Ba0.5Pb0.5Zr0.25Ti0.75O3/PbTiO3 on SrTiO3(001) by an ML model of a dielectric-dependent hybrid+SOC (remark: this method failed a lab check) => electron barrier from Ba<sub>0.5</sub>Pb<sub>0.5</sub>Zr<sub>0.25</sub>Ti<sub>0.75</sub>O<sub>3</sub> into PbTiO<sub>3</sub> 0.11 eV
β-(In<sub>x</sub>Ga<sub>1−x</sub>)<sub>2</sub>O<sub>3</sub> (x = 0.125)/β-Al<sub>0.25</sub>In<sub>0.5</sub>Ga<sub>1.25</sub>O<sub>3</sub> heterostructure grown on β-Al<sub>0.25</sub>Ga<sub>1.75</sub>O<sub>3</sub>(010) by an ML model of a dielectric-dependent hybrid+SOC (remark: this method failed a lab check) => electron barrier from β-In<sub>0.25</sub>Ga<sub>1.75</sub>O<sub>3</sub> into β-Al<sub>0.25</sub>In<sub>0.5</sub>Ga<sub>1.25</sub>O<sub>3</sub> -0.09 eV
β-Al1.25In0.5Ga0.25O3/β-In0.25Ga1.75O3 on β-Al0.5In0.5GaO3(010) by an ML model of a dielectric-dependent hybrid+SOC (remark: this method failed a lab check) => electron barrier from β-Al<sub>1.25</sub>In<sub>0.5</sub>Ga<sub>0.25</sub>O<sub>3</sub> into β-In<sub>0.25</sub>Ga<sub>1.75</sub>O<sub>3</sub> -0.63 eV
SrZrO<sub>3</sub>/LaAl<sub>x</sub>Sc<sub>1−x</sub>O<sub>3</sub> (x = 0.5) heterostructure grown on K<sub>0.5</sub>Na<sub>0.5</sub>Ta<sub>0.5</sub>Nb<sub>0.5</sub>O<sub>3</sub>(001) by an ML model of a dielectric-dependent hybrid+SOC (remark: this method failed a lab check) => electron barrier from SrZrO<sub>3</sub> into LaAl<sub>0.5</sub>Sc<sub>0.5</sub>O<sub>3</sub> 0.93 eV